| Compound | Symmetry | Case | Method | κ_lat without phonon-isotope scattering [W/(m·K)] |
|---|---|---|---|---|
| triclinic Ge1 I4 O12 | No. 2 | calculated at 300 K | ML-r2SCAN+rVV10 | 2.47 |
| tetragonal Ca2 O20 Si8 Ti1 | No. 97 | calculated at 300 K | ML-r2SCAN | 1.80 |
| orthorhombic ordered Sr0.25Ca0.75F2 | No. 62 | calculated at 300 K | ML-r2SCAN | 3.00 |
| trigonal As1 Ca2 Li3 O6 | No. 164 | calculated at 300 K | ML-r2SCAN+U | 6.3 |